Surrogate-model predictions for real and hypothetical materials (not simulated directly).

Y₄Ta₃SnPtAu in R3; ML-DFT-r2SCAN; interband ε2 (2 eV): 21.0
R-3c LaAlO3(10-14) on F-43m AgI(110), fit 2; ML-r2SCAN+rVV10 with HSE06 band edges; conduction offset (film less substrate): 1.27 eV
YIn₄O₆(OH)₂I in Cc; ML-r2SCAN+U; Young's modulus: 100 GPa
Ba₆Mg₅Sn in Immm; ML-DFT-r2SCAN; Poisson ratio: 0.233
Zn3Sc in P4/mmm; ML-DFT-r2SCAN; vibrational free energy (50 K): 25.8 meV/atom
Ra₃ScCrO₆ in R3̄c, (112̄0) surface plane; ML-r2SCAN+U; filled surface states above valence top: 0.158 eV
Ca₅Ni₆Sn in Immm; ML-DFT-r2SCAN; reflectance (450 nm): 45.2 %
MgSiO₃ in R3̄, hydrogen at an interstitial site, in the growth that favours it most; ML-r2SCAN with HSE06 band edges (remark: further charges may be stable); formation energy with Fermi level at valence band top (charge 0): 4.46 eV
Rb₃TaN₃ in P2₁/c; ML-DFT-HSE06; predicted least direct gap: 2.02 eV
Y₂PdGa₆Ru₃B₆ in R3̄m; ML-DFT-r2SCAN; volume: 13.4 Å³ per atom
PdTi₅Ir₆ in Immm; ML-DFT-r2SCAN; width of hyperbolic range: 0.000 eV
ScInCoAu3 in Cmcm; ML-DFT-r2SCAN; elastic constant (C66): 38.4 GPa